# Properties predicted by machine learning

EuSi4Ag6Au2 (I-4m2) by ML-r2SCAN, quasi-harmonic to first order => mean linear thermal expansion coefficient at room temperature from r2SCAN 16.7 ppm/°C
SrRh₂O₄ (Fd3̄m) by ML-r2SCAN, quasi-harmonic to first order => mean linear thermal expansion coefficient at room temperature from r2SCAN 4.8 ppm/°C
Ge2Ir4O3 (R-3m) by ML-r2SCAN meta-GGA => direction-averaged coefficient of linear thermal expansion (CLTE) at room temperature 7.2 ppm/°C
Li₆CuO₄ (Pmmn) by ML-r2SCAN, quasi-harmonic to first order => mean linear thermal expansion coefficient at room temperature from r2SCAN 18.7 ppm/°C
Lu₃Al₅O₁₂ (lutetium aluminum garnet) (Ia3̄d) by ML-r2SCAN meta-GGA => direction-averaged coefficient of linear thermal expansion (CLTE) at room temperature 6.8 ppm/°C
InAlF₆ (P3̄1c) by ML-r2SCAN, quasi-harmonic to first order => mean linear thermal expansion coefficient at room temperature from r2SCAN 17.0 ppm/°C
La₃Th₃PaO₁₃ (R3) by ML-r2SCAN, quasi-harmonic to first order => mean linear thermal expansion coefficient at room temperature from r2SCAN 8.8 ppm/°C
Sb₂Te₃ (antimony(III) telluride) (R3̄m) by ML-r2SCAN+rVV10 => direction-averaged coefficient of linear thermal expansion (CLTE) at room temperature 15.4 ppm/°C
LaBC (P2₁2₁2₁) by ML-r2SCAN meta-GGA => direction-averaged coefficient of linear thermal expansion (CLTE) at room temperature 6.7 ppm/°C
SiC₂ (silicon dicarbide) (Pa3̄) by ML-r2SCAN, quasi-harmonic to first order => mean linear thermal expansion coefficient at room temperature from r2SCAN 4.9 ppm/°C
Ga₃AlN₄ (P3m1) by ML-r2SCAN meta-GGA => direction-averaged coefficient of linear thermal expansion (CLTE) at room temperature 3.4 ppm/°C
Hf₂HgZnTe (P6̄m2) by ML-r2SCAN+rVV10, quasi-harmonic to first order => mean linear thermal expansion coefficient at room temperature from r2SCAN 11.0 ppm/°C
ScTi₅N₆ (P1̄) by ML-r2SCAN, quasi-harmonic to first order => mean linear thermal expansion coefficient at room temperature from r2SCAN 7.2 ppm/°C
B₁₈O₂₁V₄ (R32) by ML-r2SCAN, quasi-harmonic to first order => mean linear thermal expansion coefficient at room temperature from r2SCAN 2.3 ppm/°C
Ga2Si (P-62m) by ML-r2SCAN meta-GGA => direction-averaged coefficient of linear thermal expansion (CLTE) at room temperature 21.3 ppm/°C
Ra₂Be₄TeAs₁₈ (P2₁/c) by ML-r2SCAN+rVV10 => direction-averaged coefficient of linear thermal expansion (CLTE) at room temperature 10.5 ppm/°C
ZnNiP (Pnma) by ML-r2SCAN, quasi-harmonic to first order => mean linear thermal expansion coefficient at room temperature from r2SCAN 15.3 ppm/°C
LiCa₂In (P2₁/m) by ML-r2SCAN, quasi-harmonic to first order => mean linear thermal expansion coefficient at room temperature from r2SCAN 20.6 ppm/°C
Zr2V3Mo (R-3m) by ML-r2SCAN meta-GGA => direction-averaged coefficient of linear thermal expansion (CLTE) at room temperature 6.6 ppm/°C
Ba₈AuGa₂ (C2/m) by ML-r2SCAN, quasi-harmonic to first order => mean linear thermal expansion coefficient at room temperature from r2SCAN 19.5 ppm/°C
Ca₅Si₂P (I4/mcm) by ML-r2SCAN meta-GGA => direction-averaged coefficient of linear thermal expansion (CLTE) at room temperature 15.0 ppm/°C
NbMoGa₆ (P4/mmm) by ML-r2SCAN, quasi-harmonic to first order => mean linear thermal expansion coefficient at room temperature from r2SCAN 10.7 ppm/°C
Zr₆Ta₂NbC₂N₇ (P6₃mc) by ML-r2SCAN, quasi-harmonic to first order => mean linear thermal expansion coefficient at room temperature from r2SCAN 6.1 ppm/°C
Sc₂CrGa (F4̄3m) by ML-r2SCAN, quasi-harmonic to first order => mean linear thermal expansion coefficient at room temperature from r2SCAN 13.7 ppm/°C